Estimates for ideal, clean interfaces

| crystal | method | remark | work of separation [J/m²] |
|---|---|---|---|
| Pnma Ni2Ge(101) on P6/mmm YCu5(0001) | surrogate r2SCAN+rVV10 | - | 3.2 |
| C-terminated ζ-Fe2N-structured W2C(110)/Ga(010) interface | surrogate r2SCAN+rVV10 | this method has passed no lab check, and failed one on pairs that react | 2.2 |
| film of TaS3(10-1) on CaMoO4(112) | surrogate r2SCAN+rVV10 | this method failed a lab check: work of separation | 0.3 |
| R-3m LiPb(10-11) on Pnma YF3(010) | surrogate r2SCAN+rVV10 | this method failed a lab check: work of separation | 0.7 |